Machine-learning estimates, not calculations

ZrSiO4 [I41/amd], first-neighbour pair formed by Sr at a site normally held by Zr and the Te_O substitutional defect by ML-predicted HSE06 (remark: shallow levels aren't counted) -> location of ε(-1/-2) above the valence band edge 2.62 eV
monoclinic ZrO2 [P21/c], complex of beryllium at a zirconium site and a N_i interstitial by ML-predicted HSE06 (remark: shallow levels aren't counted) -> location of ε(+1/0) above the valence band edge 1.94 eV
α-Al2O3, S_O-V_Al complex by ML-HSE06 (remark: shallow levels aren't counted) -> +1/-1 level, VBM-referenced 2.26 eV
rock-salt MgO, S occupying one O site and Ge at a site normally held by Mg side by side by ML-estimated HSE06 (remark: shallow levels aren't counted) -> position of the +2/0 level above the VBM 4.26 eV
hafnon (HfSiO4), one Sr atom in place of a host Si atom adjacent to one Cu atom in place of a host Hf atom by ML-predicted HSE06 (remark: shallow levels aren't counted) -> E(0/-1) − E_VBM 1.33 eV
alpha-quartz GeO2, Zr in place of one Ge atom beside Fe substituting for Ge by ML-estimated HSE06 (remark: shallow levels aren't counted) -> E(+1/0) − E_VBM 1.19 eV
zinc-blende GaAs, vacant As site beside Cd in place of one Ga atom by ML-estimated HSE06 (remark: shallow levels aren't counted) -> ε(+2/0) referenced to the valence band edge 0.17 eV
zinc-blende SiGe, complex of interstitial Cu and the P_Si substitutional defect at nearest-neighbour separation, an ordered alloy by estimated HSE06 (remark: shallow levels aren't counted) -> ε(+2/0) above the valence band maximum 0.56 eV